Estimated by a model fitted to DFT

Calculations on the -1 state of interstitial H atoms in Ga2O3 (space group C2/m) (β-phase) with surrogate HSE06 yield a migration energy of 0.96 eV.
Calculations on the In_Zr-W_Hf pair in HfZrO4 (space group Pc) (an ordered alloy) with ML-predicted HSE06 (remark: shallow levels aren't counted) yield an energy of the 0/-1 transition below the conduction band bottom of 1.92 eV.
With estimated HSE06, we obtain for substitutional Mg on the Ga site next to F at an interstitial site in cubic GaAs (remark: shallow levels aren't counted) a (0/-2) level measured from the valence band maximum of 0.57 eV.
With surrogate HSE06, we obtain for Bi migration by the vacancy mechanism in SiC (space group P63mc) (4H, on C's site, paired with a vacancy of C, charge -1) a migration barrier of 5.49 eV.
With estimated HSE06, we obtain for the 1NN complex of P on the F sublattice with the Ni interstitial in cubic CaF2 (remark: shallow levels aren't counted) a ε(+6/+4) − E_V of 2.16 eV.
Calculations on the 1NN complex of a vacancy on the In sublattice with P at a site normally held by In in bixbyite In2O3 with estimated HSE06 yield a binding energy for E_F pinned at the host's own trapped hole's level of 0.43 eV.
Calculations on the S_O-Fe_i complex in monoclinic HfO2 with ML-HSE06 (remark: shallow levels aren't counted) yield a +4/+3 level, VBM-referenced of 1.41 eV.
Calculations on Zn hopping via vacancies in TiO2 (space group I41/amd) (anatase, on Ti's site, paired with a vacancy of Ti, charge -6) with estimated r2SCAN yield a migration energy of 2.05 eV.
With ML-r2SCAN, we obtain for the interstitial Co atom in charge state +3 in ZrO2 (tetragonal) a migration barrier of 2.79 eV.
With estimated HSE06, we obtain for Ca at a Ga site paired with a Mg atom occupying a Ga site in zinc-blende GaP a neutral binding energy of 0.1 eV.
Calculations on one As atom in place of a host Si atom in the first coordination shell of Sc on the Si sublattice in quartz (SiO2) (space group P3221) with ML-HSE06 yield a defect-pair binding energy for As_Si(+1) + Sc_Si(-1) → As_Si–Sc_Si(0) of 1.41 eV.
Calculations on substitutional Br on the Te sublattice paired with Zr substituting for Cd in zinc-blende CdTe with estimated HSE06 yield a binding energy (positive if they attract) (Br_Te(+1) + Zr_Cd(+2) → Br_Te–Zr_Cd(+3)) of -0.6 eV.
Calculations on C on In's site next to Y on Ga's site in In0.5Ga0.5As, with In and Ga in alternate (001) planes (the real alloy is mostly random) with surrogate HSE06 yield a reaction energy gain for C_In(+1) + Y_Ga(0) → C_In–Y_Ga(+1) of 0.5 eV.
With ML-predicted r2SCAN, we obtain for the C interstitial carrying total charge -2 in β-Si3N4 a migration barrier of 1.02 eV.
Calculations on a complex of N at an interstitial site and Ga on the Si sublattice at nearest-neighbour separation in SiGe, ordered as zinc blende (the real alloy is random) with ML-predicted HSE06 yield a complex binding energy for total charge -2 of -0.37 eV.
Calculations on a nearest-neighbor pair of Ta replacing a W atom and substitutional Hf on the W sublattice in 2H-WS2 (space group P63/mmc) with surrogate HSE06 (remark: shallow levels aren't counted) yield a location of ε(-1/-2) above the valence band edge of 0.68 eV.
Calculations on a cobalt interstitial beside carbon in place of one silicon atom in silicon with ML-predicted HSE06 (remark: shallow levels aren't counted) yield a location of ε(+1/0) above the valence band edge of 0.9 eV.
With ML-predicted HSE06, we obtain for the Sr_C-N_i complex in diamond a binding energy of the pair in charge state -1 of 3.48 eV.
Calculations on the Fe_Al-Ge_Al complex in alpha-Al2O3 with ML-predicted HSE06 yield a reaction energy gain for Fe_Al(0) + Ge_Al(+1) → Fe_Al–Ge_Al(+1) of 0.04 eV.
With ML-estimated HSE06, we obtain for a nearest-neighbor pair of interstitial N and Y in place of one Ga atom in wurtzite GaN (remark: shallow levels aren't counted) a +1/0 level relative to the VBM of 1.71 eV.
With ML-estimated HSE06, we obtain for Se on the O sublattice with Sr on the Ge sublattice as its nearest neighbour in rutile GeO2 (space group P42/mnm) (remark: shallow levels aren't counted) a transition level above valence band (-1/-2) of 2.15 eV.
With ML-r2SCAN, we obtain for Pd(i) carrying total charge 0 in BAs (zinc-blende) a long-range migration barrier of 1.08 eV.
With ML-HSE06, we obtain for the H_i defect immediately neighbouring the Li_i defect in wurtzite ZnO a charge-neutral pair binding energy of -0.32 eV.
Calculations on Hf on Al's site next to interstitial Al in wurtzite AlN (space group P63mc) with ML-HSE06 yield a charge-conserving binding energy for Hf_Al(0) + Al_i(0) → Hf_Al–Al_i(0) of 2.11 eV.